Estimated by a model fitted to DFT

- 4H-SiC, Mn interstitial defect next to S replacing C: ML-HSE06 hybrid DFT (remark: shallow levels aren't counted) (4+/3+) level relative to the valence band maximum 0.03 eV
- wurtzite AlN (space group P63mc), Ti on Al's site next to interstitial K: ML-estimated HSE06 hybrid DFT (remark: shallow levels aren't counted) (2+/1+) level relative to the valence band maximum 2.86 eV
- β-Si3N4, O interstitial defect next to Sr replacing Si: surrogate HSE06 hybrid DFT pair binding energy for Sr_Si²⁻ + O_i²⁻ -> (Sr_Si-O_i)⁴⁻ (isolated defects minus complex) -0.96 eV
- ZrO2 (space group P21/c), Pd_i diffusion, monoclinic, q = +4: ML-predicted r2SCAN meta-GGA migration barrier 3.39 eV
- InGaZnO4 (space group P2/m), Ti replacing Ga next to Sn replacing In, long-range-ordered alloy: ML-predicted HSE06 hybrid DFT pair binding energy for Fermi level in the middle of the gap (isolated defects minus complex) -0.28 eV
- baddeleyite-type HfO2, W replacing Hf next to P replacing O: ML-predicted HSE06 hybrid DFT pair binding energy for P_O¹⁻ + W_Hf⁰ -> (P_O-W_Hf)¹⁻ (isolated defects minus complex) 0.78 eV
- HfZrO4 (space group Pc), Na interstitial defect next to a N interstitial defect, long-range-ordered alloy: surrogate HSE06 hybrid DFT (remark: shallow levels aren't counted) (2+/0) level relative to the valence band maximum 2.36 eV
- bixbyite In2O3 (space group Ia-3), Zr on In's site next to interstitial Mn: ML-estimated HSE06 hybrid DFT (remark: shallow levels aren't counted) (2+/1+) level relative to the valence band maximum 2.16 eV